{"compound": "RuO₂ (100) [P4₂/mnm]/Cu₃AsS₄ (010) [Pmn2₁] Schottky contact", "method": "ML-r2SCAN+rVV10 with HSE06 band edges", "remark": "this method failed a lab check", "n-type Schottky barrier [eV]": 0.4}
{"compound": "Ir₃Si (001) [I4/mcm]/AlSb (110) [F-43m] Schottky contact", "method": "ML-r2SCAN+rVV10 with HSE06 band edges", "remark": "this method failed a lab check", "n-type Schottky barrier [eV]": 0.9}